Properties predicted by machine learning for real and hypothetical materials (not first-principles results).

ML-r²SCAN+rVV10 run on amorphous indium gallium zinc oxide (In0.73Ga0.21Zn0.06O1.47) (remark: a learned potential made the glass) finished: Young's modulus = 109 GPa